ML estimates for possibly hypothetical materials (not simulated directly).

| formula | space group | system | functional | ionisation energy [eV] |
|---|---|---|---|---|
| monoclinic TiC2O6 | C2/c, no. 15 | (1 1 0) facet | ML-r²SCAN+rVV10 | 8.3 |
| monoclinic CuInHS | Cc, no. 9 | (0 1 0) facet | ML-r²SCAN+rVV10 | 4.9 |
| orthorhombic Be3ZnGa4As4Te4 | P222_1, no. 17 | (1 1 0) facet | ML-DFT-r2SCAN | 5.3 |
| tetragonal RhSnSbO6 | P4_2nm, no. 102 | (1 1 0) facet | ML-DFT-r2SCAN | 6.4 |
| monoclinic SrGa2As2 | P2_1/c, no. 14 | (0 0 1) facet | ML-r²SCAN+rVV10 | 4.1 |
| monoclinic NaAgF4 | C2/m, no. 12 | (1 1 -1) facet | ML-DFT-r2SCAN | 8.8 |
| monoclinic ordered Cs0.5Rb0.5CuS | P2_1/m, no. 11 | (1 0 0) facet | ML-DFT-r2SCAN | 2.8 |
| orthorhombic SrSc2S4 | Pnma, no. 62 | (1 0 0) facet | ML-DFT-r2SCAN | 4.9 |